Estimated by a model fitted to DFT

{"formula": "rhombohedral GaBO₃(101̄4) on top of tetragonal BAsO₄(100)", "xc": "ML-predicted r2SCAN+rVV10", "work of separation [J/m²]": 0.5}
{"formula": "cubic YSb(100) on top of MAX-phase Ti₂GaN(101̄1)", "xc": "ML-predicted r2SCAN+rVV10", "work of separation [J/m²]": 1.5}
{"formula": "hexagonal ZrB₂(101̄1) on top of trigonal Ni₂In₃(0001)", "xc": "ML-predicted r2SCAN+rVV10", "work of separation [J/m²]": 2.1}
{"formula": "cubic Mo₃Ga(110) on top of hexagonal MgB₂(101̄1)", "xc": "ML-predicted r2SCAN+rVV10", "work of separation [J/m²]": 4}
{"formula": "cubic HfRu(100) on top of tetragonal Ba₄Sb₂O(001)", "xc": "ML-predicted r2SCAN+rVV10", "remark": "this method failed a lab check: work of separation", "work of separation [J/m²]": 1.7}
{"formula": "P4/mbm V3B2(100) on I-43m Li3NbO4(100)", "xc": "ML-predicted r2SCAN+rVV10", "remark": "this method failed a lab check: work of separation", "work of separation [J/m²]": 2.1}
{"formula": "cubic SrTl(100) on top of cubic TaC(100)", "xc": "ML-predicted r2SCAN+rVV10", "work of separation [J/m²]": 1.4}
{"formula": "fcc Pd(100) on top of hexagonal ZrB₂(101̄1)", "xc": "ML-predicted r2SCAN+rVV10", "work of separation [J/m²]": 4.1}
{"formula": "fcc Al(110) on top of cubic SrPd₂(100)", "xc": "ML-predicted r2SCAN+rVV10", "work of separation [J/m²]": 2.9}
{"formula": "hexagonal YGa₂(101̄1) on top of cubic Co₂MnSi(110)", "xc": "ML-predicted r2SCAN+rVV10", "work of separation [J/m²]": 2.8}
{"formula": "hexagonal Mg(101̄0) on top of hexagonal LaZn₅(0001)", "xc": "ML-predicted r2SCAN+rVV10", "work of separation [J/m²]": 2.3}
{"formula": "Si-terminated A15-type V₃Si(111) with a CoAl(110) overlayer", "xc": "ML-predicted r2SCAN+rVV10", "remark": "this method has passed no lab check, and failed one on pairs that react", "work of separation [J/m²]": 3.7}